Rough figures, taken from calculations and perturbed at random

Calculations on a defect pair of a substitutional Se dopant and an O interstitial defect in diamond cubic silicon (Fd-3m) with approximate HSE06 yield a charge-state transition level (+/0) referenced to the VBM of 0.73 eV.
With approximate HSE06, we obtain for a defect pair of a substitutional Sr impurity at the Zr site and a H interstitial defect in monoclinic zirconia (remark: the host may rearrange around Sr_Zr–H_i(+1)) a charge-state transition level (+/-) referenced to the VBM of 1.11 eV.
Calculations on a defect pair of a substitutional C impurity at the O site and the O vacancy in monoclinic gallium oxide with approximate HSE06 (remark: C_O–v_O(+6) may not be converged; the host may rearrange around C_O–v_O(+4); the host may rearrange around C_O–v_O(+6)) yield a charge-state transition level (6+/4+) referenced to the VBM of 1.68 eV.
Calculations on a defect pair of a substitutional Ta impurity at the Hf site and a N interstitial defect in monoclinic hafnium oxide with approximate HSE06 (remark: Ta_Hf–N_i can rearrange into a lower defect) yield a charge-state transition level (3+/2+) referenced to the VBM of 1.65 eV.